According to ML-r2SCAN+rVV10 with HSE06 band edges, an Al(100) (Fm-3m)/Y3Al5O12(110) (Ia-3d) stack (remark: this method failed a lab check) has an electron barrier of 1.60 eV.

At the ML-r²SCAN level, the (312) surface of V14In2Ni7Ge8 in Pmmm shows a work function of 4.33 eV.

At the ML-r2SCAN+rVV10 level, C5H8BrIN2OS in P-1 shows a bulk modulus of 12.0 GPa.

According to ML-r²SCAN, ZrTaOs in P4/nmm has a predicted band gap of 0.00 eV.